| formula | theory | remark | zero-frequency dielectric constant |
|---|---|---|---|
| amorphous 70.2HfO2-25.1SiO2-4.7Bi2O3 (mol%) | ML-r²SCAN | a learned potential made the glass | 14.8 |
| amorphous In16Ge13Sb9Se62 | ML-r²SCAN | a learned potential made the glass | 16.4 |
| amorphous 36HfO2-35GeO2-29ZnO (mol%) | ML-r²SCAN | a learned potential made the glass | 13.4 |
| amorphous Se75Co25 oxynitride with 14% N | ML-r²SCAN | a learned potential made the glass | 9.7 |
| a-Ge24Sb24Te43Se9 | ML-r²SCAN | a learned potential made the glass | 38.1 |
| amorphous 52.6SnO2-21.1MgO-21.1ZnO-5.3Al2O3 (mol%) | ML-r²SCAN | a learned potential made the glass | 13.4 |
| a-Si0.76Y0.24O0.481N0.933 | ML-r²SCAN | a learned potential made the glass | 10.9 |
| amorphous 65.8SiO2-22.1Al2O3-12.1B2O3 (mol%) | ML-r²SCAN | a learned potential made the glass | 4.70 |
| a-Ge20Sb21Te59 | ML-r²SCAN | a learned potential made the glass | 40.1 |
| amorphous 60.3PbO-33.9TiO2-5.8P2O5 (mol%) | ML-r²SCAN | a learned potential made the glass | 21.3 |
| amorphous Al76H10N9C5 at 2.010 g/cm³ | ML-r²SCAN | a learned potential made the glass | 14.0 |
| a-Si42N36H22 (ρ = 2.024 g/cm³) | ML-r²SCAN | a learned potential made the glass | 6.71 |
| a-Ge43N36H21 (ρ = 2.366 g/cm³) | ML-r²SCAN | a learned potential made the glass | 11.7 |
| amorphous 57.1ZrO2-21.4Ta2O5-21.4B2O3 (mol%) | ML-r²SCAN | a learned potential made the glass | 15.5 |
| amorphous W48Hf45La7 oxide | ML-r²SCAN | a learned potential made the glass | 13.2 |
| a-Ta0.51Si0.49O0.902N0.902 | ML-r²SCAN | a learned potential made the glass | 14.1 |
| amorphous Zn54Mg46 oxide | ML-r²SCAN | a learned potential made the glass | 10.8 |
| amorphous N41Ta33Hf26 oxide | ML-r²SCAN | a learned potential made the glass | 14.7 |
| amorphous Hf59Ta24Al17 oxide | ML-r²SCAN | a learned potential made the glass | 17.4 |
| amorphous P74Ca26 oxynitride with 48% N | ML-r²SCAN | a learned potential made the glass | 8.4 |
| a-Zn0.96Te0.04O0.598N0.295 | ML-r²SCAN | a learned potential made the glass | 14.0 |
| a-Ge9In7Se43W41 | ML-r²SCAN | a learned potential made the glass | 17.2 |
| a-Ga19In10Te71 | ML-r²SCAN | a learned potential made the glass | 23.7 |
| amorphous 52.9ZnO·24.3Ga2O3·22.8In2O3 | ML-r²SCAN | a learned potential made the glass | 13.6 |